# Values estimated by a neural network for materials that may not exist

| crystal | space group | theory | bulk modulus B0 [GPa] |
|---|---|---|---|
| strontium sulfate | Pnma | ML-DFT (PBEsol) | 62 |
| Ba₃Y₆Mg₃N₂ | P-1 | ML-DFT (r2SCAN) | 32 |
| ordered MgIn₀.₇₅Al₀.₂₅ | P4/mmm | ML-DFT-LDA | 53 |
| Pd₆Ag₂Sn | C2/m | ML-DFT (r2SCAN) | 154 |
| Ba₂SrTeO₆ | I4/m | ML-r²SCAN+rVV10 | 115 |
| Sc₂Ga₂Mg₃ | C2/m | ML-DFT (r2SCAN) | 60 |
| Sn2Ru2Al | Immm | ML-DFT (r2SCAN) | 149 |
| Ca2ScGaSe5 | Cmc21 | ML-r²SCAN+D4 | 47 |
| MgIr₂In₂ | Immm | ML-DFT (PBEsol) | 139 |
| Nd₂ZnO₄ | Cmce | ML-r²SCAN+U | 148 |
| Sr2SmCu2TaO8 | P4/mmm | ML-DFT (r2SCAN) | 151 |
| Ti12TlInGe4C6 | P-3m1 | ML-DFT (r2SCAN) | 152 |
| ZnGe2P2 | P1 | ML-r²SCAN+rVV10 | 80 |
| Y₉Ir₈O₂₄ | R-3 | ML-DFT (r2SCAN) | 173 |
| Y₆GaTe₄ | Cmcm | ML-r²SCAN+rVV10 | 65 |
| Ti₃Cu₄Sn₄ | P-43m | ML-DFT (r2SCAN) | 105 |